Learned estimates of DFT results for real and hypothetical materials:

Mn₂NbO₆Y [R3] was studied in ML-r2SCAN meta-GGA, where its predicted bandgap equals 2.16 eV.
CdLu₃Rh₂ [P4₂nm] was studied in ML-r2SCAN+rVV10, quasi-harmonic to first order, where its α_V/3 at 300 K (r2SCAN) equals 10.4 ppm/°C.
A S vacancy defect in AlCoDy₃S₇ [P6₃] was studied in ML-r2SCAN with HSE06 band edges (remark: further charges may be stable; 4f levels left out), where its (0/1-) thermodynamic transition level above the valence band edge equals 2.04 eV.
K₂O₁₁Sb₄ [C2/m] was studied in ML-r2SCANh, where its total (electronic + ionic) dielectric constant equals 11.9.
Within ML-r2SCAN+rVV10 with HSE06 band edges, Pnma SrHfO3(010) on I-4 ZnGa2S4(100) is found to have a valence-band edge of SrHfO₃ above that of ZnGa₂S₄ of 1.45 eV.
Within ML-r2SCAN meta-GGA, the interface between Pt₃Sn and AlGaN₂ (10-10) is found to have an interface energy per unit area of 1.51 J m⁻².
Within ML-r2SCAN+U+rVV10, Cs₇I₁₁Mn₂ [C2/c] is found to have a modulus of elasticity in shear of 4.88 GPa.
A neutral Ga vacancy defect in FeGa₃Ta₂ [P6₃/mmc] (gallium-rich environment) was studied in ML-r2SCAN meta-GGA, where its E_form equals 1.59 eV.
amorphous Fe₆₄B₂₃Co₁₁Ta₂ alloy was studied in ML-r2SCAN meta-GGA (remark: a learned potential made the glass), where its mass per unit volume equals 7.78 g/cm³.
Within ML-r2SCAN meta-GGA, the (112) surface of HfRhGe [I4/mmm] is found to have a work function of 4.49 eV.
Within ML-r2SCAN meta-GGA, NaO₆ReSi [P312] is found to have an effective mass of a hole (m*_h) of 4.4 m₀.
CaH₆Pt [I4cm] was studied in ML-r2SCAN meta-GGA, where its modulus of elasticity in shear equals 18.3 GPa.
the interface between Zr₃Si₂ and BAs (001) was studied in ML-r2SCAN meta-GGA, where its interface energy per unit area equals 0.64 J m⁻².
a Nb₅Ti(001) slab [P4/n] was studied in ML-r2SCAN+rVV10, where its work function equals 3.80 eV.
Within ML-r2SCAN+rVV10 with HSE06 band edges, the tetragonal AgInSe₂ (110)/monoclinic ScNbO₄ (110) heterojunction, fit 2 is found to have a valence-band edge of AgInSe₂ above that of ScNbO₄ of 2.81 eV.
Within ML-r2SCAN meta-GGA, AgPd₂Sc₃ [P4/mmm] is found to have a plasma frequency of 5.60 eV.
BaGa₂Pd₂Ti [P-3m1] was studied in ML-r2SCAN meta-GGA, where its plasma frequency equals 3.52 eV.
Zn0.3125Cd0.6875Te/Hg0.25Cd0.625Mg0.125Te on In0.75Al0.25Sb(110) was studied in ML-HSE06 + spin-orbit coupling (remark: this method failed a lab check), where its valence-band edge of Zn₀.₃₁₂₅Cd₀.₆₈₇₅Te above that of Hg₀.₂₅Cd₀.₆₂₅Mg₀.₁₂₅Te equals -0.10 eV.
Within an ML model of the study of adsorption in HSE06 (starting from r2SCAN's structures), an Au₂Ga₂Sm(001) slab [I4/mmm] is found to have an adsorption energy E_ads of CO calculated with the HSE06 hybrid functional of -0.97 eV.
a-Te₇₉Ga₁₅Si₆ was studied in ML-r2SCAN+rVV10 (remark: a learned potential made the glass), where its mass per unit volume equals 5.34 g/cm³.
amorphous Si69Al31 oxynitride with 11% N was studied in ML-r2SCAN meta-GGA (remark: a learned potential made the glass), where its predicted bandgap with tail states equals 4.09 eV.
Within ML-r2SCAN+rVV10, the single-layer Bi₂Te₃/Ru (10-11) interface is found to have an energy per unit area to separate the interface into unrelaxed slabs of 2.98 J m⁻².
Li on Ga's site in Ba2InGaO5 [Imma] was studied in ML-r2SCAN with HSE06 band edges (remark: further charges may be stable), where its (1+/0) thermodynamic transition level above the valence band edge equals 0.16 eV.
Hf diffusion via vacancies in Hf₆Ti₅ [Cmmm] (path: the easiest) was studied in ML-r2SCAN on a learned potential's paths, where its activation barrier for hopping equals 0.90 eV.